| formula | symmetry | case | theory | remark | result |
|---|---|---|---|---|---|
| Bi2WO6 | Pca21 | Ta on W's site | an ML model of the study of a defect (r²SCAN, against HSE06's band edges, with one trapped carrier's self-interaction removed) | further charges may be stable | defect formation energy at mid-gap under the most favorable growth conditions 0.12 eV |
| InNO2Zn2 | Cmc2_1, #36 | Ho substituting for In (Ho_In) | an ML model of the study of a defect (r²SCAN, against HSE06's band edges, with one trapped carrier's self-interaction removed) | further charges may be stable | defect formation energy at mid-gap under the most favorable growth conditions 0.85 eV |
| O4WZn2 | C2/c, #15 | Re substituting for W (Re_W), growth conditions most conducive to defect formation | ML-r²SCAN with HSE06 band edges | further charges may be stable | defect formation enthalpy with the Fermi energy at midgap 2.35 eV |
| TaON (tantalum oxynitride) | P2_1/c, #14 | C substituting for O (C_O), growth conditions most conducive to defect formation | ML-r²SCAN with HSE06 band edges | further charges may be stable | defect formation enthalpy with the Fermi energy at midgap 3.38 eV |
| CaMgO6Ti2 | R3, #146 | H interstitial defect (H_i) | an ML model of the study of a defect (r²SCAN, against HSE06's band edges) | further charges may be stable | defect formation energy at mid-gap under the most favorable growth conditions 0.33 eV |
| Y2O2Se | P-3m1 | F on Se's site | an ML model of the study of a defect (r²SCAN, against HSE06's band edges, with one trapped carrier's self-interaction removed) | further charges may be stable | defect formation energy at mid-gap under the most favorable growth conditions -0.41 eV |
| Ag2GeMgSe2Te2 | C2, #5 | Ag self-interstitial (Ag_i) | an ML model of the study of a defect (r²SCAN+rVV10, against HSE06's band edges) | further charges may be stable | defect formation energy at mid-gap under the most favorable growth conditions 0.67 eV |
| As2Se3 (arsenic triselenide) | P2_1/c, #14 | F substituting for Se (F_Se) | an ML model of the study of a defect (r²SCAN+rVV10, against HSE06's band edges) | further charges may be stable | defect formation energy at mid-gap under the most favorable growth conditions 1.14 eV |
| AsBe2P3Sn2 | C2, #5 | Se substituting for P (Se_P) | an ML model of the study of a defect (r²SCAN, against HSE06's band edges) | further charges may be stable | defect formation energy at mid-gap under the most favorable growth conditions 1.05 eV |
| Be4N2O | Cmmm, #65 | C substituting for N (C_N) | an ML model of the study of a defect (r²SCAN, against HSE06's band edges, with one trapped carrier's self-interaction removed) | further charges may be stable | defect formation energy at mid-gap under the most favorable growth conditions 1.02 eV |
| GeS8Sb4 | F-43m, #216 | antisite Ge on the Sb sublattice (Ge_Sb), growth conditions most conducive to defect formation | ML-r²SCAN+rVV10 with HSE06 band edges | further charges may be stable | defect formation enthalpy with the Fermi energy at midgap 0.51 eV |
| KLi12Na3O16Si4 | I4/m, #87 | antisite Na on the Li sublattice (Na_Li), growth conditions most conducive to defect formation | ML-r²SCAN with HSE06 band edges | further charges may be stable | defect formation enthalpy with the Fermi energy at midgap 0.27 eV |
| Rb2WO4 (rubidium tungstate) | C2/m, #12 | vanadium substituting for W, growth conditions most conducive to defect formation | ML-r²SCAN with HSE06 band edges | further charges may be stable | defect formation enthalpy with the Fermi energy at midgap 0.52 eV |
| Li2CdCl4 | Imma | interstitial H | an ML model of the study of a defect (r²SCAN, against HSE06's band edges) | further charges may be stable | defect formation energy at mid-gap under the most favorable growth conditions 1.44 eV |
| BaZnF4 (barium zinc fluoride) | P2_1/c, #14 | antisite Zn on the Ba sublattice (Zn_Ba), growth conditions most conducive to defect formation | ML-r²SCAN with HSE06 band edges | further charges may be stable | defect formation enthalpy with the Fermi energy at midgap 1.21 eV |
| Cd3MgPo4 | I-42m, #121 | Ag substituting for Cd (Ag_Cd) | an ML model of the study of a defect (r²SCAN+rVV10, against HSE06's band edges) | further charges may be stable | defect formation energy at mid-gap under the most favorable growth conditions 0.52 eV |
| BeS2Zn | Pca2_1, #29 | P substituting for S (P_S) | an ML model of the study of a defect (r²SCAN, against HSE06's band edges, with one trapped carrier's self-interaction removed) | further charges may be stable | defect formation energy at mid-gap under the most favorable growth conditions 0.51 eV |
| GeO6Te2 | P2_1/c, #14 | N substituting for O (N_O), growth conditions most conducive to defect formation | ML-r²SCAN with HSE06 band edges | further charges may be stable | defect formation enthalpy with the Fermi energy at midgap 3.45 eV |
| Al2CTe | I-42d, #122 | H interstitial defect (H_i) | an ML model of the study of a defect (r²SCAN, against HSE06's band edges) | further charges may be stable | defect formation energy at mid-gap under the most favorable growth conditions 0.81 eV |
| Sn2GeS6 | C2/m | Ge vacancy, in the growth that favours it most | ML-r²SCAN+rVV10 with HSE06 band edges | further charges may be stable | defect formation enthalpy with the Fermi energy at midgap 1.84 eV |
| GeS2 | P42/nmc | F on S's site, in the growth that favours it most | ML-r²SCAN+rVV10 with HSE06 band edges | further charges may be stable | defect formation enthalpy with the Fermi energy at midgap 1.09 eV |
| K4La3S8Y | R-3m, #166 | antisite Y on the S sublattice (Y_S), growth conditions most conducive to defect formation | ML-r²SCAN+rVV10 with HSE06 band edges | further charges may be stable | defect formation enthalpy with the Fermi energy at midgap 1.50 eV |
| MgIn2O4 (magnesium indium oxide) | Fd-3m, #227 | H interstitial defect (H_i) | an ML model of the study of a defect (r²SCAN, against HSE06's band edges) | further charges may be stable | defect formation energy at mid-gap under the most favorable growth conditions 0.16 eV |
| Zn(N3)2 (zinc azide) | P2_1/c, #14 | C substituting for N (C_N) | an ML model of the study of a defect (r²SCAN+rVV10, against HSE06's band edges) | further charges may be stable | defect formation energy at mid-gap under the most favorable growth conditions 1.01 eV |
| SeSn2Te | R3m, #160 | Se self-interstitial (Se_i), growth conditions most conducive to defect formation | ML-r²SCAN+rVV10 with HSE06 band edges | further charges may be stable | defect formation enthalpy with the Fermi energy at midgap 0.77 eV |
| Be2MgTe3 | Cmc2_1, #36 | Al substituting for Be (Al_Be) | an ML model of the study of a defect (r²SCAN, against HSE06's band edges, with one trapped carrier's self-interaction removed) | further charges may be stable | defect formation energy at mid-gap under the most favorable growth conditions 0.49 eV |
| GaN (gallium nitride) | P6_3mc, #186 | Cu substituting for Ga (Cu_Ga) | an ML model of the study of a defect (r²SCAN, against HSE06's band edges) | further charges may be stable | defect formation energy at mid-gap under the most favorable growth conditions 4.03 eV |
| HfLu2S8Sn2 | P31m, #157 | Al substituting for Hf (Al_Hf), growth conditions most conducive to defect formation | ML-r²SCAN with HSE06 band edges | further charges may be stable | defect formation enthalpy with the Fermi energy at midgap 0.71 eV |
| Ba3O7Ti2 | Fmm2, #42 | K substituting for Ba (K_Ba), growth conditions most conducive to defect formation | ML-r²SCAN with HSE06 band edges | further charges may be stable | defect formation enthalpy with the Fermi energy at midgap -0.07 eV |
| NdOF | P4/nmm | Nd vacancy, in the growth that favours it most | ML-r²SCAN with HSE06 band edges | further charges may be stable | defect formation enthalpy with the Fermi energy at midgap 1.41 eV |
| InAlN2 | Pna21 | interstitial Mg | an ML model of the study of a defect (r²SCAN, against HSE06's band edges) | further charges may be stable | defect formation energy at mid-gap under the most favorable growth conditions 2.32 eV |
| AlCu2InS4 | I-42m, #121 | Ba substituting for In (Ba_In), growth conditions most conducive to defect formation | ML-r²SCAN with HSE06 band edges | further charges may be stable | defect formation enthalpy with the Fermi energy at midgap 1.84 eV |